Neural-network predictions for possibly hypothetical materials (not calculations):

monoclinic Ca3In2P4 (space group No. 15) by ML-r²SCAN -> bulk modulus 51.8 GPa
trigonal Ti2O (10-10) on a rhombohedral CaCN2 (01-12) substrate by ML-r2SCAN+rVV10 (remark: this method failed a lab check) -> W_sep 1.58 J/m²
α-Ge3N4 (10-10) with a tetragonal BaTiO3 (100) overlayer by ML-r2SCAN+rVV10 with HSE06 band edges -> valence band step from the substrate to the film -1.18 eV
orthorhombic HfTaN2 (space group No. 57), (110)-oriented surface by ML-r²SCAN -> E_surf 2.27 J/m²
H17C12I3N2O4 (space group P21/c) by ML-r2SCAN+rVV10 -> CBM effective mass 5.7 m_0
orthorhombic BaRu2H6 (space group No. 64), (100)-oriented surface by ML-r²SCAN -> E_surf 0.58 J/m²
orthorhombic Ba2Pd (space group No. 58) by ML-r²SCAN -> electrical resistivity at 300 K 45.3 uOhm cm
orthorhombic CaTi2ZrRu4 (space group No. 71) by ML-r²SCAN -> shear modulus G 74 GPa
(La2O3)0.52(Ta2O5)0.4(P2O5)0.08 glass by ML-r2SCAN with HSE06's shift (remark: a learned potential made the glass; this method failed a lab check) -> predicted optical band gap Eg from the Tauc plot 5.17 eV
InxGa1−xP (x = 0.875)/GaAs1−xPx (x = 0.125) heterojunction, coherently strained to (001)-oriented InP by ML-HSE06 + spin-orbit coupling (remark: this method failed a lab check) -> conduction band step from the first layer to the second layer -0.05 eV
monoclinic Rb2Te2O5 (space group No. 14) by ML-r2SCAN+rVV10 -> shear modulus G 15.2 GPa
Sb2Te3 monolayer supported on Re (0001) by ML-r2SCAN+rVV10 -> unrelaxed work of adhesion 1.78 J/m²